Ag$_{2}$CuO$_{5}$ (space group No. 14) | ML-r²SCAN | modulus of rigidity (G) 33.6 GPa
Pb$_{4}$PdTe$_{3}$O$_{13}$ (space group No. 160) | ML-r²SCAN | modulus of rigidity (G) 49 GPa
LuMnSiO5 (space group C2/c) | ML-r²SCAN | modulus of rigidity (G) 65 GPa
CaZr$_{4}$S$_{8}$ (space group No. 166) | ML-r²SCAN | modulus of rigidity (G) 32.9 GPa
Sr$_{8}$LuCu$_{6}$Te$_{2}$O$_{14}$ (space group No. 65) | ML-r²SCAN | modulus of rigidity (G) 52 GPa
Hf$_{3}$Sc$_{2}$Zn$_{4}$InAg (space group No. 107) | ML-r²SCAN | modulus of rigidity (G) 49 GPa
LiIr2Bi (space group Fm-3m) | ML-PBEsol | modulus of rigidity (G) 45.8 GPa
Ba$_{7}$Ca$_{7}$NiGe$_{2}$Pt (space group No. 119) | ML-r²SCAN | modulus of rigidity (G) 10.9 GPa
Tl$_{10}$Pd$_{19}$Pt$_{19}$ (space group No. 1) | ML-r²SCAN | modulus of rigidity (G) 39.6 GPa
MnCuPtAl (space group I-4m2) | ML-r²SCAN | modulus of rigidity (G) 52 GPa
Li$_{3}$PrAs$_{2}$ (space group No. 164) | ML-r²SCAN | modulus of rigidity (G) 45.4 GPa
FeV(BO3)2 (space group P21/c) | ML-r2SCAN+U+rVV10 | modulus of rigidity (G) 93 GPa
Cd$_{2}$O(O$_{2}$) (space group No. 14) | ML-r²SCAN | modulus of rigidity (G) 34.9 GPa
ScLaZn10 (space group Ibam) | ML-r²SCAN | modulus of rigidity (G) 47.0 GPa
ScZr$_{2}$P$_{3}$ (space group No. 62) | ML-r²SCAN | modulus of rigidity (G) 83 GPa
La$_{3}$ReO$_{8}$ (space group No. 14) | ML-r²SCAN | modulus of rigidity (G) 49 GPa